Note: every value here is a machine-learned estimate of the named method's result; none was calculated or measured. Some random noise has been added.

[ML-HSE06] The association energy (energy released on pairing, with all species neutral) for a defect pair in SiGe, ordered as zinc blende (the real alloy is random) with one H atom in place of a host Ge atom next to In occupying one Ge site is 0.8 eV.
Evaluating the pair stabilization energy (energy saved by combining two neutral defects into a neutral complex) for Nb substituting for Si adjacent to an extra Ru atom between lattice sites in SiGe, ordered as zinc blende (the real alloy is random) with ML-HSE06 gives 1.6 eV.
Density functional theory with ML-HSE06 puts the pair dissociation energy (energy needed to split the neutral pair into isolated neutral defects) for the 1NN complex of a single Li interstitial with S substituting for Si in SiGe at 0.60 eV.
Question: For the Li interstitial adjacent to H occupying one Ge site in Ge, what is the neutral-pair binding energy (positive when the pair is more stable than its separate neutral parts) in ML-HSE06? Answer: 1.4 eV.
Density functional theory with ML-HSE06 puts the defect-pair binding energy (all species neutral, positive for attraction) for Sn substituting for Ge immediately neighbouring Cr occupying one Si site in SiGe, ordered as zinc blende (the real alloy is random) at 0.2 eV.
The predicted trapping energy (energy released when the neutral cluster binds one more neutral interstitial) for an extra Pd atom between lattice sites held at the dopant-decorated vacancy InV in germanium, using ML-HSE06, is 2.64 eV.
System: the first-neighbour pair formed by Ni on the Ge sublattice and vanadium at a site normally held by Ge in SiGe, ordered as zinc blende (the real alloy is random); functional: ML-HSE06; binding energy (cost of moving the two defects far apart, all species neutral): 1.41 eV.
The entry for the first-neighbour pair formed by the Ni_i defect and substitutional Mo in germanium records the ML-HSE06 binding energy (cost of moving the two defects far apart, all species neutral) as 1.2 eV.
The table lists the ML-HSE06 neutral-state binding energy for the nearest-neighbour pair of In substituting for Si and one C atom in an interstitial position in SiGe (F-43m) as 0.68 eV.
Based on ML-HSE06, the neutral-pair binding energy (positive when the pair is more stable than its separate neutral parts) for the nearest-neighbour configuration of one vanadium atom in an interstitial position and substitutional Zr in germanium is estimated at 1.7 eV.
We consider one Zr atom in an interstitial position adjacent to the Cu interstitial in Si, for which the ML-HSE06 binding energy (cost of moving the two defects far apart, all species neutral) is about 1.26 eV.
